These calculated values have been blurred a little, so none is exact.

Modelling vacancy-assisted diffusion of substitutional Re on Al sites in Al (remark: The lowest form has the vacancy as far from the guest as the definition allows, so they may repel, and be kept together only by the definition) with approximate r2SCAN, one finds that the vacancy–solute binding energy (positive values indicate attraction) is 0.03 eV.
The approximate HSE06 result for the pair binding energy (isolated defects minus complex) for neutral defects of the (F_O + Ti_Hf) complex in tetragonal HfSiO4 (I41/amd) is 3.3 eV.
Property: highest transition-state energy among solute hops; system: vacancy-assisted diffusion of substitutional Cl on O sites in tetragonal SnO2 (P42/mnm, rutile, +3 charge state); approximate r2SCAN value: 1.71 eV.
For Cl_i migration in tetragonal SnO2 (P42/mnm, rutile, +1 charge state), approximate r2SCAN gives the migration barrier along [0 0 1] as 1.08 eV.
In the case of Hf on Zr's site next to a vacancy of O in monoclinic ZrO2 (P21/c), the ε(0/1+) − Ev from approximate PBE0 is 4.48 eV.
In this work, the pair binding energy (isolated defects minus complex) for neutral defects for Cl on O's site next to Sn on Ga's site in beta-Ga2O3 (C2/m) at the approximate HSE06 level is about -1.00 eV.
As for Sn in place of Al or Ga at the interface of Al0.5Ga0.5As on GaAs(001) (0.78×10¹⁴ per cm²), the segregation energy E_seg from the Al0.5Ga0.5As interior with approximate r2SCAN comes out at 0.0 eV.
Q: What is the approximate r2SCAN 3D migration energy Em (upper bound) for vacancy-assisted diffusion of substitutional Y on Ti sites in tetragonal TiO2 (P42/mnm, rutile, -5 charge state) (remark: The guest and the vacancy have formal charges of one sign, so they may repel, and be kept together only by the definition)? A: about 2.1 eV.
[approximate r2SCAN+rVV10 with HSE06 band edges] The p-type Schottky barrier height for a hexagonal zinc (0001)/orthorhombic cobalt sulfarsenide (010) Schottky contact (remark: this method failed a lab check: a barrier's change between two metals on one substrate) is about 1.0 eV.
As for In for Ge in the film (site 1, with 5 Ti and 1 Ge as neighbours) at a contact of amorphous Ti0.50(Si,Ge)0.50 on Si0.5Ge0.5, sample 13, the segregation energy E_seg from the bulk with approximate HSE06+SOC comes out at -0.96 eV.
